crystal	space group	method	transverse sound speed [km/s]
CaPdSn2	Cmcm	ML-r²SCAN	1.98